{"formula": "DyNiB₄", "sg": "Pbam", "case": "(100) facet", "xc": "ML-RPBE", "RPBE ΔE_ads(*S) [eV]": -2.5}
{"formula": "Cd₃NiO₄", "sg": "I4/mmm", "case": "(100) facet", "xc": "an ML model of the study of adsorption in HSE06+D4 (starting from r2SCAN's structures)", "adsorption energy E_ads of NH₃ calculated using HSE06 with the D4 dispersion correction [eV]": -0.7}
{"formula": "PtHgZn", "sg": "Pmmm", "case": "(101) facet", "xc": "ML-r²SCAN", "r2SCAN Ead(HCOO) [eV]": -1.3}
{"formula": "Zn₃Pd", "sg": "Pm3̄n", "case": "(100) facet", "xc": "ML-r²SCAN", "E_ads(H) from r2SCAN [eV]": -0.1}
{"formula": "Bi₂NiPtO₆", "sg": "P2₁/c", "case": "(011) facet", "xc": "an ML model of the study of adsorption in HSE06+D4 (starting from r2SCAN's structures)", "adsorption energy E_ads of CO calculated using HSE06 with the D4 dispersion correction [eV]": -1.2}
{"formula": "Co₈Pt", "sg": "P4/ncc", "case": "(102) facet", "xc": "ML-RPBE", "RPBE ΔE_ads(*H) [eV]": -0.4}
{"formula": "Fe₁₅GaP₄", "sg": "P4/mmm", "case": "(115) facet", "xc": "ML-r²SCAN", "E_ads(O) from r2SCAN [eV]": -0.9}
{"formula": "Sr2Ni2Bi", "sg": "Cmmm", "case": "(010) surface", "xc": "ML-RPBE", "RPBE ΔE_ads(*N) [eV]": 0.4}
{"formula": "TiIrO₄", "sg": "P2₁/c", "case": "(111̄) facet", "xc": "ML-RPBE", "RPBE ΔE_ads(*H) [eV]": -1.1}
{"formula": "ZrPd2Pt5", "sg": "Fmmm", "case": "(001) surface", "xc": "ML-RPBE", "RPBE ΔE_ads(*N) [eV]": 0.9}
{"formula": "V₈AlGe₂", "sg": "C2/m", "case": "(100) facet", "xc": "an ML model of the study of adsorption in HSE06 (starting from r2SCAN+rVV10's structures)", "sulfur adsorption energy calculated with the HSE06 hybrid functional [eV]": -3.4}
{"formula": "Co₅Rh", "sg": "P6̄2m", "case": "(0001) facet", "xc": "ML-r²SCAN", "r2SCAN Ead(NH₃) [eV]": -0.9}
{"formula": "Hf₄MgZn₂In₂Cu₂As", "sg": "P4mm", "case": "(110) facet", "xc": "ML-r²SCAN", "E_ads(N) from r2SCAN [eV]": -2.4}
{"formula": "CeGa₂Si", "sg": "P3̄m1", "case": "(0001) facet", "xc": "ML-RPBE", "CO adsorption energy (RPBE) [eV]": -0.5}
{"formula": "Cr₂NH", "sg": "R3̄m", "case": "(011̄8) facet", "xc": "an ML model of the study of adsorption in HSE06+D4 (starting from r2SCAN's structures)", "adsorption energy E_ads of CO calculated using HSE06 with the D4 dispersion correction [eV]": -1.7}
{"formula": "Ca3Y4Ga3Ni2Rh6", "sg": "C2/m", "case": "(11-3) surface", "xc": "ML-RPBE", "RPBE ΔE_ads(*N) [eV]": -0.6}
{"formula": "Al₂Ge₂S₇", "sg": "C2/c", "case": "(221̄) facet", "xc": "ML-RPBE", "CO adsorption energy (RPBE) [eV]": -0.3}
{"formula": "Rh8Ge", "sg": "I4/mmm", "case": "(301) surface", "xc": "ML-RPBE", "RPBE ΔE_ads(*C) [eV]": 1.5}
{"formula": "Ce₂Co₁₅Ni₂", "sg": "R3̄m", "case": "(022̄1) facet", "xc": "ML-r²SCAN", "E_ads(H) from r2SCAN [eV]": -0.8}
{"formula": "Ag2ZnSnS4", "sg": "Pc", "case": "(010) surface", "xc": "ML-r²SCAN", "r2SCAN Ead(H₂O) [eV]": -0.7}
{"formula": "Ti₃Ag₂Ge₃", "sg": "P4/mmm", "case": "(001) facet", "xc": "ML-RPBE", "RPBE ΔE_ads(*O) [eV]": 1.1}
{"formula": "Ag2FeS3", "sg": "Cc", "case": "(33-1) surface", "xc": "an ML model of the study of adsorption in HSE06 (starting from r2SCAN's structures)", "energy of adsorption of OH from the Heyd–Scuseria–Ernzerhof (HSE06) functional [eV]": 0.8}
{"formula": "Cr₂GeIr", "sg": "P6₃/mmc", "case": "(101̄0) facet", "xc": "ML-RPBE", "RPBE ΔE_ads(*N) [eV]": -0.5}
{"formula": "FeSi", "sg": "P63/mmc", "case": "(10-10) surface", "xc": "ML-RPBE", "RPBE ΔE_ads(*Cl) [eV]": -0.9}
{"formula": "Zr2AgSb3", "sg": "P-4m2", "case": "(112) surface", "xc": "ML-RPBE", "RPBE ΔE_ads(*H) [eV]": -0.2}
{"formula": "S₃CrAl₂", "sg": "Cmmm", "case": "(001) facet", "xc": "ML-r²SCAN", "E_ads(H) from r2SCAN [eV]": -0.1}
{"formula": "Ta2CoC2", "sg": "Immm", "case": "(211) surface", "xc": "ML-r²SCAN", "E_ads(N) from r2SCAN [eV]": -1.6}
{"formula": "OSn₃", "sg": "P6₃/mmc", "case": "(0001) facet", "xc": "ML-r²SCAN", "E_ads(H) from r2SCAN [eV]": 0.1}
{"formula": "W₄Zn₃", "sg": "R3̄m", "case": "(022̄1) facet", "xc": "ML-r²SCAN", "E_ads(F) from r2SCAN [eV]": -1.8}
{"formula": "NiAuGe", "sg": "P4/nmm", "case": "(001) facet", "xc": "ML-RPBE", "RPBE ΔE_ads(*H) [eV]": 0.4}
{"formula": "Ca₃Ag₃Ga", "sg": "C2/m", "case": "(201̄) facet", "xc": "ML-RPBE", "RPBE ΔE_ads(*C) [eV]": 3.1}
{"formula": "SrNi₂₁In₆Ta₇", "sg": "R3̄", "case": "(213̄1) facet", "xc": "ML-RPBE", "CO adsorption energy (RPBE) [eV]": -1.7}